Estimates, from a fitted model

ML-estimated in-plane lattice constant [ångströms]:
MnGa₁.₅Co₁.₅ (#216) = 5.824
SrSe2 (Pa-3) = 6.52
HfNiSi (#109) = 5.508
GdMn₃.₃Ga₈.₇ (#139) = 7.20
Cu₀.₅₇₈₂Ga₀.₅₇₅Ag₀.₀₁₁₈Ge₀.₄₂S₂ (#122) = 5.343
CsH₂N₃O (#193) = 9.77
Ni₁.₁Rh₀.₉ (#225) = 5.193
Al₂As₂BaO₇ (#155) = 5.791
BaF₄Sb (#140) = 6.025
CuInRu (#194) = 4.099
SrSbAu2.42Pd0.58 (P4/nmm) = 5.188
AgTi2IrO6 (R3c) = 5.704
AlTa₂ (#140) = 6.46
CN₂Na₂ (#139) = 3.678
Cu₅Hf (#216) = 6.97
AgCdNdP₂ (#164) = 4.276
CuI2 (P-3m1) = 4.687
ClLiO₃ (#160) = 5.775
AgCsTe (#194) = 4.826
ClEr₂O₄Tm (#123) = 4.702
BiHo₃O₉W (#173) = 7.48
Cu₂.₇₆Li₀.₂₄Pt₀.₀₂N (#221) = 4.797
Rb2TiGe3Se9 (P-3c1) = 10.30
BaNaH3Ni (P63/mmc) = 5.288
SnO₀.₆₇F₀.₃₃BiS₂ (#129) = 4.488
BiKO₆Pb₂ (#99) = 5.089
KMnO₉P₃ (#188) = 6.85
PdSnYb (#189) = 7.47
YbRh5 (P6/mmm) = 5.029
Ge₀.₇As₀.₃V₂C (#194) = 3.099
Ti₀.₀₆Zr₅.₉₄Ag₇F₃₁ (#148) = 8.15
PrSnCu2 (Fm-3m) = 6.62